This document contains no calculations or measurements, only machine-learned estimates of what each named method would give. Some random noise has been added.

For reference, the ML-predicted HSE06 pairing energy (isolated neutral defects minus neutral pair, positive if bound) for one vanadium atom in place of a host C atom and a substitutional Sn atom on neighbouring sites in C (Fd-3m) is 1.45 eV.
At the ML-predicted r2SCAN level, the relaxed separation energy per unit area for Co(0001) on rhombohedral oxyfluoride-type YOF(0001) with Cl impurities at 5.4e14 cm⁻² between them (remark: not checked against measurements) is 0.14 J/m2.
When the Sr/Si(001) heterointerface hosting one W atom in an interstitial position (remark: an idealized interface) is treated with ML-predicted r2SCAN, the segregation energy (negative when the best interface site is more stable than a site inside the semiconductor) is about -1.59 eV.
Next is an extra Zr atom between lattice sites directly beside C substituting for O in SiO2 (remark: all defects neutral), where ML-predicted HSE06 puts the pairwise binding energy at 6.8 eV.
When the Cl interstitial held at the dopant-decorated vacancy Bi3V in Si is treated with ML-predicted HSE06, the trapping energy (energy released when the neutral cluster binds one more neutral interstitial) is 1.94 eV.
The entry for the nearest-neighbour pair of C substituting for Si and substitutional Zr on the Si site in SiGe records the ML-predicted HSE06 neutral-pair binding energy (positive when the pair is more stable than its separate neutral parts) as 0.35 eV.
Result for BN (F-43m) containing the Cu_B substitutional defect and Ga substituting for B as nearest neighbours (remark: all defects neutral), ML-predicted HSE06 level, defect-pair binding energy: 0.0 eV.
The table lists the ML-predicted HSE06 pair dissociation energy (energy needed to split the neutral pair into isolated neutral defects) for one Br atom in place of a host S atom immediately neighbouring one Sb atom in place of a host S atom in monolayer MoS2 as 1.8 eV.
If you need the best-site segregation energy (interface minus semiconductor interior) for one Sn atom in place of a host Si atom at the Si(001) face beneath a layer of amorphous Zr0.6Tm0.4O1.54N0.17 (remark: an idealized interface; a learned potential made the glass), ML-predicted r2SCAN gives 0.2 eV.
This section concerns a single N atom replacing Si with an interstitial N atom as its nearest neighbour in SiGe, ordered as zinc blende (the real alloy is random), whose pair binding energy (neutral charge states, negative if unbound) in ML-predicted HSE06 is about 1.6 eV.
[ML-predicted r2SCAN] The interfacial work of separation for the Pt(001)/LiCl(001) (rock salt structure) junction incorporating S at 0.69 monolayer coverage (remark: not checked against measurements) is 0.0 J/m2.
Using ML-predicted r2SCAN, we find that the relaxed separation work (lower of the values for leaving the impurity on the film or on the substrate) for the interface between Ca(111) and TaN-ended ε-Fe2N-type Ta2N(-12-11) containing 5.9e14 atoms/cm² of N (remark: not checked against measurements) is about 2.07 J/m2.
Going by ML-predicted r2SCAN, the segregation energy (dopant energy at the best interface site minus that inside the semiconductor) for a single Hf interstitial at the interface between PdH and Ge(110) (remark: an idealized interface) should be -3.4 eV.
